# Learned estimates of DFT results for known or invented materials (not simulated directly)

[ML-r²SCAN] tetragonal Mg3PdAu2 in P4/mmm: interband ε2 (5 eV) = 3.2
[ML-r2SCAN+rVV10] hexagonal La7Zr16In in P-6m2: cohesive energy = 5.3 eV/atom
[ML-r2SCAN+rVV10] cubic K2NaTbCl6 in Fm-3m: vibrational free energy (600 K) = -220 meV/atom
[ML-r²SCAN] hexagonal Sr3Mg2Ag3 in P6_3/mcm: reflectance (550 nm) = 71 %